Machine-learning estimates, not calculations

formula & space group & system & functional & remark & result \\
\hline
diamond cubic silicon & - & $\mathrm{Pt_{Si}}$-$\mathrm{Co_{i}}$ pair & estimated HSE06 & shallow levels aren't counted & donor ionization energy (+1/0) 0.66 eV \\
α-Al2O3 & R-3c & Re on Al's site next to interstitial O & estimated HSE06 & - & E$_b$ for $\mathrm{Re_{Al}}^{+3}$ + $\mathrm{O_{i}}^{0}$ -> ($\mathrm{Re_{Al}}$-$\mathrm{O_{i}}$)$^{+3}$ (positive means attraction) 0.27 eV \\